Surrogate-model predictions

ML-HSE06 predicts that C at an O site paired with W substituting for Hf in monoclinic HfO2 (P21/c) has a pair binding energy (C_O(+6) + W_Hf(+2) → C_O–W_Hf(+8)) of -2.31 eV. ML-estimated HSE06 predicts that the N_i defect adjacent to Cl substituting for C in 4H-SiC (P63mc) has a E_B (neutral) of 2.24 eV.